Surrogate-model predictions

Formula & Method & W_sep [J/m^2] \\
\hline
rock-salt LiH(100)/cubic MgAl2O4(100) interface & surrogate r2SCAN+rVV10 & 1.17 \\